Values estimated by a neural network for real and hypothetical materials:

Formula  Space group  Case  Theory  Remark  Result
amorphous Si82La11Mg7 oxynitride with 39% N  -  -  ML-r2SCAN  a learned potential made the glass  formation energy -2.2 eV/atom
ZnIn2SiN4  Pmn21  (110) surface  ML-RPBE  -  adsorption energy of atomic nitrogen at the GGA-RPBE level 2.1 eV
Dy₃Pd₂Au₃  Amm2  -  ML-r2SCAN  -  modulus of rigidity 33 GPa
a-ZrO₂ with a crystalline Hf₃SiC₄ overlayer  -  -  ML-r2SCAN  a learned potential made the glass  unrelaxed work of adhesion 2.1 J/m²
Cs₂AgYI₆(100)  Fm3̄m  -  ML-r²SCAN+rVV10  -  surface formation energy 0.2 J/m²
Tl2CdSiSe4  I-42m  (310) surface  ML-r²SCAN+rVV10  -  surface formation energy 0.4 J/m²
CeMn₂C₂N  P4/nmm  -  ML-r2SCAN  -  B0 156 GPa
IrC  P3m1  -  ML-r2SCAN  without LO-TO splitting  maximum zone-center phonon frequency (no LO-TO splitting) 729 cm-1
tin disulfide monolayer/zirconium silicon sulfide interface  -  -  ML-r²SCAN+rVV10 with HSE06 band edges  this method failed a lab check  electron injection barrier 0.3 eV
SiP₂O₇  P6₃/m  Al substituting for Si  ML-HSE06  further charges may be stable  ε(0/-) − Ev 0.9 eV
cubic lead titanate (100) with an AuCu3-type TmIn₃(100) overlayer  -  -  ML-r²SCAN+rVV10 with HSE06 band edges  this method failed a lab check; 4f levels left out  electron injection barrier 0.1 eV
amorphous Fe81Zr19 oxynitride with 67% N  -  -  ML-r²SCAN+rVV10  a learned potential made the glass  formation energy -1.0 eV/atom